# A fitted model's guesses (not calculations)

formula & method & remark & result \\
\hline
Fe(110)/zinc blende-structured SiC(110) & ML-r2SCAN+rVV10 & this method failed a lab check & work of interfacial separation per unit area 3.82 J/m² \\
melt-quenched amorphous Ge-S-Sb (28 at.% S and 27 at.% Sb, balance Ge) & ML-DFT-r2SCAN & a learned potential made the glass & static dielectric constant 26.6 \\